AlCr in contact with a-SiO₂
functional: ML-r²SCAN
remark: a learned potential made the glass
unrelaxed work of separation: 0.69 J/m^2

crystalline TiN on amorphous HfO2
functional: ML-r²SCAN
remark: a learned potential made the glass
unrelaxed work of separation: 1.80 J/m^2

Ru₃Mg in contact with a-Al₂O₃
functional: ML-r²SCAN
remark: a learned potential made the glass
unrelaxed work of separation: 2.00 J/m^2

crystalline Zr₃Nb in contact with a-Al₂O₃, interfacial oxygen 7 nm⁻²
functional: ML-r²SCAN
remark: a learned potential made the glass
unrelaxed work of separation: 2.33 J/m^2